A fitted model's guesses for real and hypothetical materials (not simulated directly)

crystal & method & remark & gate electrode EWF [eV] \\
\hline
Fe3Cd–amorphous ZrO2 interface & ML-r²SCAN & a learned potential made the glass; this method failed a lab check & 3.97 \\
crystalline Ti3WC4–amorphous HfSiO4 interface, with 7 interfacial O atoms per nm² & ML-r²SCAN & a learned potential made the glass; this method failed a lab check & 4.26 \\
BeSn–amorphous SiO2 interface & ML-r²SCAN & a learned potential made the glass; this method failed a lab check & 4.07 \\
V3Mn–amorphous Al2O3 interface & ML-r²SCAN & a learned potential made the glass; this method failed a lab check & 3.90 \\
NbV–amorphous SiO2 interface & ML-r²SCAN & a learned potential made the glass; this method failed a lab check & 3.93 \\
Ru3Tc–amorphous ZrO2 interface & ML-r²SCAN & a learned potential made the glass; this method failed a lab check & 4.40 \\
largely disordered Mg3Ba–amorphous HfO2 interface & ML-r²SCAN & a learned potential made the glass; this method failed a lab check & 3.22 \\
Zr3Cr on amorphous HfO2 & ML-r²SCAN & a learned potential made the glass; this method failed a lab check & 3.51 \\
crystalline TiC on amorphous SiO2 & ML-r²SCAN & a learned potential made the glass; this method failed a lab check & 4.65 \\
LaZn–amorphous HfSiO4 interface & ML-r²SCAN & a learned potential made the glass; this method failed a lab check & 3.72 \\
crystalline AlCr on amorphous Al2O3 & ML-r²SCAN & a learned potential made the glass; this method failed a lab check & 3.71 \\
crystalline HfTiC2–amorphous ZrO2 interface, with 7 interfacial O atoms per nm² & ML-r²SCAN & a learned potential made the glass; this method failed a lab check & 3.64 \\
InPd–amorphous ZrO2 interface & ML-r²SCAN & a learned potential made the glass; this method failed a lab check & 4.14 \\
crystalline Zr3Pb–amorphous Al2O3 interface & ML-r²SCAN & a learned potential made the glass; this method failed a lab check & 3.69 \\
Sc3Os–amorphous HfO2 interface & ML-r²SCAN & a learned potential made the glass; this method failed a lab check & 3.34 \\
Lu3Bi–amorphous Al2O3 interface & ML-r²SCAN & a learned potential made the glass; this method failed a lab check & 3.35 \\